Approximate values: calculated results with some random noise added.

The approximate DFT-HSE06 result for the complex binding energy (positive = bound) for neutral defects of Ge on Ga's site next to S on N's site in wurtzite GaN (P63mc) is about -0.72 eV.
As for As_Si at the a-Ti0.33Si0.67/Si contact (plane 1, site 1, 4 Si neighbours, sample 3), the change in electron barrier height (ΔΦB,n) with approximate HSE06 + spin-orbit coupling comes out at about -0.4 eV.
In the approximate DFT-r2SCAN description of the Ti–vacancy pair moving on the Rh sublattice in Rh (Fm-3m, fcc), the solute–vacancy binding energy Eb (Eb > 0 for attraction) is -0.1 eV.
For reference, the approximate DFT-HSE06 3D migration barrier for the La–vacancy pair moving on the Al sublattice in Al2O3 (R-3c, corundum, triply negative) (remark: The lowest form has the vacancy as far from the guest as the definition allows, so they may repel, and be kept together only by the definition) is 2.7 eV.
Entry for the In0.6875Ga0.3125P/In0.75Ga0.25As interface, pseudomorphic on InP(001): approximate HSE06 + spin-orbit coupling ΔEc (In0.75Ga0.25As relative to In0.6875Ga0.3125P) = -0.5 eV.
Density functional theory with approximate DFT-HSE06 puts the complex binding energy (positive = bound) for neutral defects for a nearest-neighbor Sn_Ge–P_Si pair in zincblende Si0.5Ge0.5 (chemically ordered alloy) (remark: P_Si–Sn_Ge(+1) can rearrange into a lower defect; P_Si(+1) can rearrange into a lower defect; Sn_Ge(0) can rearrange into a lower defect) at about 0.5 eV.
The entry for Cr on amorphous ZrO2 (remark: a learned potential made the glass) records the approximate DFT-r2SCAN work of separation with slabs frozen at the interface geometry as 4.1 J/m2.
In approximate DFT-r2SCAN, the site-energy difference ΔE (In0.25Ga0.75As interior − GaAs interior) associated with Sc substituting for Ga or In at the In0.25Ga0.75As/GaAs(001) interface (incorporated dose: 1.56x10^14 at/cm2) is -0.36 eV.
For the In0.875Al0.125P/In0.5Ga0.5As interface, pseudomorphic on InP(001), approximate HSE06 + spin-orbit coupling gives the ΔEv (In0.875Al0.125P relative to In0.5Ga0.5As) as about -0.5 eV.
The approximate DFT-r2SCAN grain boundary segregation free energy for Sc-doped Ru at 600 K is about -1.0 eV.
Property: lowest energy found at a separation of 4.49 Å relative to the nearest-neighbor pair (charge state -3); system: a nearest-neighbor N_O–Ca_Hf pair in monoclinic HfO2 (P2_1/c); approximate DFT-r2SCAN value: -0.16 eV.
As for the Ni–vacancy pair moving on the Pt sublattice in Pt (Fm-3m, fcc), the formation energy of a vacancy with approximate DFT-r2SCAN comes out at 0.4 eV.
The predicted ΔEv (CdPSe3 relative to InOCl) for an InOCl/CdPSe3 van der Waals heterostructure (remark: this method failed a lab check: barrier for holes), using approximate r2SCAN+rVV10 with HSE06 band edges, is 2.39 eV.
Our approximate DFT-r2SCAN estimate of the transition level ε(0/-) measured from the VBM for a nearest-neighbor Sn_C–N_C pair in cubic diamond (C) is about 3.21 eV.
Note that the approximate PBE0 transition level ε(+/-) measured from the VBM for a nearest-neighbor Li_i–Ba_Hf pair in m-HfO2 (remark: the host may rearrange around Ba_Hf–Li_i(+1)) is about 1.86 eV.
